According to ML-r²SCAN and HSE06, Ca₂GaCr₃S₈ (R3̄m) has a static relative permittivity of 11.4. At the ML-r²SCAN+U, with HSE06's ε∞ level, Ti(OH)₄ (Fdd2) shows a static relative permittivity of 11.9. According to ML-r²SCAN+U+rVV10 and HSE06, Co(NI₃)₂Cl₂ (C2/m) has a static relative permittivity of 11.1. According to ML-r²SCAN+U and HSE06, Ca2PtTeO6 (P-1) has a static relative permittivity of 11.9. According to ML-r²SCAN+U and HSE06, Lu₅O₉ (P1) has a static relative permittivity of 12.3. At the ML-r2SCAN meta-GGA level, Mg5(PO4)3F (P63/m) shows a static relative permittivity of 6.51. According to ML-r²SCANh, K2CdSiS4 (I-42m) has a static relative permittivity of 7.6. According to ML-r²SCAN+U and HSE06, SrSc3MnMoO11 (P-1) has a static relative permittivity of 21.9.